Surrogate-model predictions

Task: estimate the ML-estimated DFT-HSE06 result for sodium at an interstitial site next to hydrogen at an interstitial site (Na_i–H_i) in bixbyite Y2O3 (remark: shallow levels aren't counted).
Answer: E_CBM - E(2+/0) 2.49 eV

Q: What does surrogate DFT-HSE06 give for indium at the hafnium position next to calcium at the zirconium position (In_Hf–Ca_Zr) in monoclinic HfZrO4 (hafnium zirconium oxide) [Pc] (atomically ordered alloy)?
A: The E_b (positive means attraction) for neutral defects is 0.66 eV.

Q: What does ML-DFT-HSE06 give for a missing carbon atom next to antisite silicon on the carbon sublattice (v_C–Si_C) in 4H-SiC?
A: The E_b (positive means attraction) for neutral defects is 1.21 eV.

Q: What does estimated DFT-HSE06 give for Ti on Ga's site next to interstitial Ga in β-Ga2O3 [C2/m]?
A: The E_b (positive means attraction) for (Ti_Ga-Ga_i)^4+ from Ti_Ga^+ + Ga_i^3+ is -0.92 eV.

Q: What does ML-DFT-HSE06 give for Mo on Zn's site next to Na on Zn's site in wurtzite ZnO [P63mc]?
A: The E_b (positive means attraction) for Fermi energy at the valence band edge is 1.38 eV.

Q: What does ML-DFT-HSE06 give for lithium at an interstitial site next to beryllium at the hafnium position (Li_i–Be_Hf) in orthorhombic HfO2 (hafnium oxide) [Pca21] (remark: shallow levels aren't counted)?
A: The E(2+/+) - E_VBM is 0.64 eV.

Task: estimate the ML-DFT-r2SCAN result for vanadium diffusing interstitially in rutile GeO2 (charge state +2).
Answer: migration barrier 1.18 eV

Task: estimate the estimated DFT-HSE06 result for molybdenum at the gallium position next to arsenic at the nitrogen position (Mo_Ga–As_N) in alpha-GaN.
Answer: E_b (positive means attraction) for (As_N-Mo_Ga)^0 from As_N^0 + Mo_Ga^0 0.55 eV

Task: estimate the ML-estimated DFT-HSE06 result for a silicon self-interstitial next to iron at an interstitial site (Si_i–Fe_i) in diamond cubic Si.
Answer: E_b (positive means attraction) for (Fe_i-Si_i)^0 from Fe_i^0 + Si_i^0 1.55 eV

Q: What does estimated DFT-HSE06 give for strontium at the hafnium position next to carbon at the oxygen position (Sr_Hf–C_O) in zircon-type HfSiO4?
A: The E_b (positive means attraction) for Fermi energy at the valence band edge is 1.3 eV.

Task: estimate the ML-predicted DFT-HSE06 result for interstitial F next to interstitial O in monoclinic ZrO2 [P21/c] (remark: shallow levels aren't counted).
Answer: E(+/-) - E_VBM 1.48 eV

Task: estimate the surrogate DFT-HSE06 result for Si on Al's site next to interstitial Cl in wurtzite AlN [P63mc] (remark: shallow levels aren't counted).
Answer: E_CBM - E(0/2-) 0.07 eV

Task: estimate the estimated DFT-HSE06 result for tantalum at the calcium position next to gallium at the calcium position (Ta_Ca–Ga_Ca) in cubic CaF2 (remark: shallow levels aren't counted).
Answer: E(0/-) - E_VBM 8.14 eV

Task: estimate the ML-DFT-r2SCAN result for iodine diffusing interstitially in rutile TiO2 (charge state +1).
Answer: migration barrier 1.11 eV

Q: What does ML-DFT-r2SCAN give for P migration by the interstitial mechanism in GaAs [F-43m] (zinc-blende, charge +3)?
A: The migration barrier is 1.34 eV.

Q: What does surrogate DFT-HSE06 give for Hf on Al's site next to In on Al's site in α-Al2O3 [R-3c]?
A: The E_b (positive means attraction) for Fermi energy at the valence band edge is -0.12 eV.

Q: What does estimated DFT-HSE06 give for Cl on S's site next to Si on W's site in 2H-WS2 [P63/mmc] (remark: shallow levels aren't counted)?
A: The E_CBM - E(0/-) is 1.36 eV.

Q: What does ML-DFT-HSE06 give for a missing silicon atom next to cadmium at the silicon position (v_Si–Cd_Si) in low quartz (SiO2)?
A: The E_b (positive means attraction) for (Cd_Si-v_Si)^3- from Cd_Si^2- + v_Si^- is 0.93 eV.

Q: What does surrogate DFT-HSE06 give for O migration by the interstitial mechanism in BAs [F-43m] (zinc-blende, charge -2)?
A: The migration barrier is 2.33 eV.

Q: What does ML-predicted DFT-HSE06 give for vanadium at an interstitial site next to cobalt at an interstitial site in diamond-cubic Ge [Fd-3m]?
A: The E_b (positive means attraction) for neutral defects is 0.61 eV.

Task: estimate the estimated DFT-HSE06 result for carbon at an interstitial site next to scandium at the indium position (C_i–Sc_In) in bixbyite In2O3 [Ia-3].
Answer: E_b (positive means attraction) for (Sc_In-C_i)^4+ from Sc_In^0 + C_i^4+ 0.64 eV

Q: What does ML-predicted DFT-r2SCAN give for the titanium–vacancy pair moving on the zinc sublattice in zinc blende ZnSe (charge state 0)?
A: The migration barrier is 1.52 eV.

Q: What does surrogate DFT-r2SCAN give for Sc migration by the vacancy mechanism in TaN [P-6m2] (WC-type, on N's site, paired with a vacancy of N)?
A: The migration barrier is 4.68 eV.

Q: What does surrogate DFT-HSE06 give for Na on Ce's site next to Na on Ce's site in ceria (CeO2) [Fm-3m]?
A: The E_b (positive means attraction) for neutral defects is 1.17 eV.